Estimates, from a fitted model

# ML-estimated band gap [electron volts]; ML-estimated mean atomic volume [Å³/atom]
SnH5CI1.32Br1.68N2 (Amm2) is 1.88 19.15
Sb2Se2.11S0.89 is 1.26 26.2
TmMg2H7Pd is 1.52 9.62
ScV2KO7 is 2.92 15.30
Ge0.8Sn0.2S is 1.45 21.7
K2FeSF8 is 3.64 15.43
SmPS3 (Pnma) is 2.51 22.1
Br3NbS is 1.56 28.0
Cs2AgBi0.23Sb0.77Br6 is 2.14 35.9
Cu1.79Ag0.01S is 2.24 15.38
Li0.1Zn0.9Ge0.9In1.1N3 is 2.13 12.92
Mg2.55Zn0.45As2 is 1.68 21.8
Na0.99K0.01SbSe2 is 1.33 26.8
Au6MgO10 is 1.77 12.53
Ti4Cu3ZnO12 is 1.84 9.96
Cu1.8Li0.2ZnSnS4 is 1.47 20.0